Machine-learning estimates for possibly hypothetical materials (not first-principles results):

According to ML-r2SCAN meta-GGA, YCu₂In₂ [P3̄m1] has a resistivity–mean free path product along the worst axis of 18 ×10⁻¹⁶ Ω m². At the ML-r2SCAN meta-GGA level, NiRhPt₆ [P4/mmm] shows a resistivity–mean free path product along the worst axis of 7 ×10⁻¹⁶ Ω m². According to ML-r2SCAN meta-GGA, Y2Cu2B4C [P2/m] has a resistivity–mean free path product along the worst axis of 25 ×10⁻¹⁶ Ω m². According to ML-r2SCAN meta-GGA, MgGa2Al2 [I4/mmm] has a resistivity–mean free path product along the worst axis of 19 ×10⁻¹⁶ Ω m². According to ML-r2SCAN meta-GGA, Rb4MnAl2Ir [P21] has a resistivity–mean free path product along the worst axis of 159 ×10⁻¹⁶ Ω m². According to ML-r2SCAN meta-GGA, ScCu9Ga2 [P4/mmm] has a resistivity–mean free path product along the worst axis of 15 ×10⁻¹⁶ Ω m². According to ML-r2SCAN meta-GGA, Nb₁₄RuIr [Cmmm] has a resistivity–mean free path product along the worst axis of 11 ×10⁻¹⁶ Ω m². According to ML-r2SCAN meta-GGA, Ti2NbGe [Cmcm] has a resistivity–mean free path product along the worst axis of 23 ×10⁻¹⁶ Ω m².